Machine-learning estimates, not calculations

Within ML-predicted HSE06, substitutional Pd on the Si site directly beside one N atom in place of a host Si atom in diamond cubic Si (remark: shallow levels aren't counted) is found to have a 0/-1 level, VBM-referenced of 0.62 eV. A complex of a single Be interstitial and the O interstitial at nearest-neighbour separation in α-quartz SiO2 was studied in ML-HSE06 (remark: shallow levels aren't counted), where its transition level above valence band (+2/+1) equals 1.14 eV.